| Compound | Space group | System | Method | Result |
|---|---|---|---|---|
| monoclinic AgAuSeS₃ | P2₁/m, no. 11 | for T = 300 K | ML-r²SCAN | kL (no isotope scattering) 2.67 W/m·K |
| marcasite-type nickel pernitride | - | temperature: 300 | ML-r²SCAN | κL (avg., isotopically pure, 300 K, r2SCAN-BTE) 33 W/m·K |
| hexagonal Tl₂MoO₆ | P6₃/mcm, no. 193 | - | ML-r²SCAN | κL (avg., isotopically pure, 300 K, r2SCAN-BTE) 3.09 W/m·K |
| monoclinic CuAgF₆ | P2₁/c, no. 14 | for T = 300 K | ML-r²SCAN | kL (no isotope scattering) 7.7 W/m·K |